This document contains no calculations or measurements, only machine-learned estimates of what each named method would give. Some random noise has been added.

[estimated r2SCAN] The segregation energy per dopant atom for the Ni2Ga3/Si(110) interface with the S_Si substitutional defect (remark: an idealized interface) is about -2.91 eV.
In the case of a layer of Sb(0001) on a substrate of C-ended ζ-Fe2N-type W2C(110) with an amount of B equivalent to 2.00 ML sandwiched between them (remark: not checked against measurements), the work of separation (relaxed, with the impurity staying on whichever surface gives the lower energy) from estimated r2SCAN is about 0.38 J/m2.
Modelling a defect pair in monoclinic HfO2 with an interstitial Mn atom next to Si at a site normally held by Hf with estimated HSE06, one finds that the complex binding energy (sum of the two neutral formation energies minus that of the neutral pair) is about 2.31 eV.
Estimated HSE06 binding energy (neutral pair relative to its separate neutral parts, positive if bound) for Si occupying one F site as a nearest neighbour of Sn on the Ca sublattice in CaF2 (Fm-3m): 5.3 eV.
For Mg on the Si sublattice at the interface of Ni3Ge on Si(110) (remark: an idealized interface), the estimated r2SCAN segregation energy (dopant energy at the best interface site minus that inside the semiconductor) is -2.5 eV.
The pair binding energy that estimated HSE06 assigns to the nearest-neighbour pair of Na at an interstitial site and an extra Nb atom between lattice sites in diamond (remark: all defects neutral) is 4.95 eV.
In this work, the pair dissociation energy (energy needed to split the neutral pair into isolated neutral defects) for a defect pair in α-quartz SiO2 with the Be-on-Si substitution next to interstitial B at the estimated HSE06 level is 9.3 eV.
The work of separation (relaxed, with the impurity staying on whichever surface gives the lower energy) that estimated r2SCAN+rVV10 assigns to the interface between Au(111) and B-ended TiB2(0001) (aluminium diboride structure) containing an amount of S equivalent to 0.86 ML (remark: this method has passed no lab check, and failed one on pairs that react) is 0.56 J/m2.
The predicted binding energy (energy released when two neutral defects form a neutral pair) for an added Hf atom on top of the layer and Zr on the Te sublattice side by side in monolayer MoTe2, using estimated HSE06, is about 1.1 eV.
Result for a defect pair in SiGe, ordered as zinc blende (the real alloy is random) with the Nb interstitial next to a single S interstitial, estimated HSE06 level, binding energy (neutral pair relative to its separate neutral parts, positive if bound): 0.98 eV.
Evaluating the defect-defect binding energy for Fe at an interstitial site directly beside a single Nb atom replacing Ge in Ge (remark: all defects neutral) with estimated HSE06 gives 1.0 eV.
For substitutional La on the Si site as a nearest neighbour of an extra Au atom between lattice sites in SiGe, ordered as zinc blende (the real alloy is random), the defect-pair binding energy (all species neutral, positive for attraction) at the estimated HSE06 level of theory is about 2.26 eV.
The table lists the estimated HSE06 pair binding energy for the nearest-neighbour configuration of an interstitial Mn atom and Sr on the Si sublattice in silicon (remark: all defects neutral) as 2.6 eV.
The estimated r2SCAN data give the energy of segregation (dopant at the optimal interface site minus dopant in the semiconductor) for one Ge atom in place of a host Si atom at the interface that Si(001) forms with Cd (hcp) (remark: an idealized interface) as about 0.2 eV.
For a complex of an extra Mn atom between lattice sites and Fe at an interstitial site at nearest-neighbour separation in AlN (P63mc), the binding energy (cost of moving the two defects far apart, all species neutral) at the estimated HSE06 level of theory is 1.08 eV.
If you need the pair binding strength (energy by which the neutral pair lies below its separate neutral constituents) for a pair of adjacent defects in cubic BN comprising the Ag_i defect and As at a site normally held by B, estimated HSE06 gives about 1.7 eV.
Modelling Mo(110) on polar orthorhombic hafnia-type ZrO2(210) with P at 5.2 atoms per nm² trapped beneath the film (remark: not checked against measurements) with estimated r2SCAN, one finds that the separation energy per unit area (after relaxation, impurity kept on the side that minimizes the energy) is about 0.5 J/m2.
The estimated r2SCAN value of the segregation energy (best interface site versus semiconductor bulk, negative values favour pile-up) for Be on the Si sublattice at the ScGa3/Si(110) interface (remark: an idealized interface) is about -2.48 eV.
